Machine-learning estimates, not calculations

Crystal, Space group, System, Theory, Remark, Result
θ-aluminum(III) oxide, "C2/m, monoclinic", nitrogen-lithium pair (N(O)–Li(Al)), ML-HSE06, shallow levels aren't counted, transition level above valence band (+3/+2) 1.01 eV
hafnium zirconate (HfZrO4), "Pc, monoclinic", "tungsten-titanium pair (W(Hf)–Ti(Hf)), ordered alloy structure", surrogate HSE06, -, binding energy (positive if they attract) (Ti_Hf(+2) + W_Hf(+2) → Ti_Hf–W_Hf(+4)) -0.16 eV
zinc-blende boron nitride, -, "diffusion of boron-site yttrium via boron vacancies, triply negative", ML-predicted HSE06, -, migration barrier 3.68 eV
4H-carborundum, -, selenium-gallium pair (Se(C)–Ga(Si)), estimated HSE06, -, binding energy (positive if they attract) (Ga_Si(-1) + Se_C(+1) → Ga_Si–Se_C(0)) 0.93 eV